Within ML-r²SCAN with hybrid band edges, a Nb0.6Hf0.4O2.3/4H-SiC gate stack (remark: a learned potential made the glass; this method failed a lab check) is found to have a conduction band offset (Nb0.6Hf0.4O2.3 minus 4H-SiC) of 0.0 eV.
Within ML-r²SCAN with hybrid band edges, a Zn0.9Zr0.1O1.1/4H-SiC gate stack (remark: a learned potential made the glass; this method failed a lab check) is found to have a conduction band offset (Zn0.9Zr0.1O1.1 minus 4H-SiC) of -1.6 eV.
an Al0.8In0.2O1.5/Si gate stack was studied in ML-r²SCAN with hybrid band edges (remark: a learned potential made the glass; this method failed a lab check), where its conduction band offset (Al0.8In0.2O1.5 minus Si) equals 0.4 eV.
Within ML-r²SCAN with hybrid band edges, a Ti0.8B0.2O1.38N0.35/GaN gate stack (remark: a learned potential made the glass; this method failed a lab check) is found to have a conduction band offset (Ti0.8B0.2O1.38N0.35 minus GaN) of 0.5 eV.
Within ML-r²SCAN with hybrid band edges, amorphous Al0.7P0.3O1.54N0.17 on 4H-SiC (remark: a learned potential made the glass; this method failed a lab check) is found to have a conduction band offset (Al0.7P0.3O1.54N0.17 minus 4H-SiC) of 1.9 eV.
amorphous Er0.6P0.4O1.16N0.5 on 4H-SiC was studied in ML-r²SCAN with hybrid band edges (remark: a learned potential made the glass; this method failed a lab check; 4f levels left out), where its conduction band offset (Er0.6P0.4O1.16N0.5 minus 4H-SiC) equals 1.5 eV.
Within ML-r²SCAN with hybrid band edges, a Be0.8Zr0.2O1.2/single-layer MoSe2 gate stack (remark: a learned potential made the glass; this method failed a lab check) is found to have a conduction band offset (Be0.8Zr0.2O1.2 minus MoSe2) of 2.7 eV.
Within ML-r²SCAN with hybrid band edges, a LaYO3/single-layer WS2 gate stack (remark: a learned potential made the glass; this method failed a lab check) is found to have a conduction band offset (LaYO3 minus WS2) of 3.4 eV.
a Be0.8Ge0.2O1.2/4H-SiC gate stack was studied in ML-r²SCAN with hybrid band edges (remark: a learned potential made the glass; this method failed a lab check), where its conduction band offset (Be0.8Ge0.2O1.2 minus 4H-SiC) equals 1.1 eV.
amorphous Mg0.6Zr0.4O1.4 on 4H-SiC was studied in ML-r²SCAN with hybrid band edges (remark: a learned potential made the glass; this method failed a lab check), where its conduction band offset (Mg0.6Zr0.4O1.4 minus 4H-SiC) equals 0.5 eV.
Within ML-r²SCAN with hybrid band edges, a Sr0.6Ta0.4O1.6/GaN gate stack (remark: a learned potential made the glass; this method failed a lab check) is found to have a conduction band offset (Sr0.6Ta0.4O1.6 minus GaN) of 1.8 eV.
Within ML-r²SCAN with hybrid band edges, a Be0.6La0.4O1.2/4H-SiC gate stack (remark: a learned potential made the glass; this method failed a lab check) is found to have a conduction band offset (Be0.6La0.4O1.2 minus 4H-SiC) of 0.9 eV.
an In0.6Tm0.4O1.09N0.27/GaN gate stack was studied in ML-r²SCAN with hybrid band edges (remark: a learned potential made the glass; this method failed a lab check; 4f levels left out), where its conduction band offset (In0.6Tm0.4O1.09N0.27 minus GaN) equals -0.9 eV.
an Y0.7Mg0.3O1.35/InGaAs2 gate stack was studied in ML-r²SCAN with hybrid band edges (remark: a learned potential made the glass; this method failed a lab check), where its conduction band offset (Y0.7Mg0.3O1.35 minus InGaAs2) equals 2.6 eV.
a Lu0.8Ta0.2O1.7/Ge gate stack was studied in ML-r²SCAN with hybrid band edges (remark: a learned potential made the glass; this method failed a lab check), where its conduction band offset (Lu0.8Ta0.2O1.7 minus Ge) equals 2.7 eV.
Within ML-r²SCAN with hybrid band edges, a Hf0.3Ge0.7O2/SiGe3 gate stack (remark: a learned potential made the glass; this method failed a lab check) is found to have a conduction band offset (Ge0.7Hf0.3O2 minus SiGe3) of 1.4 eV.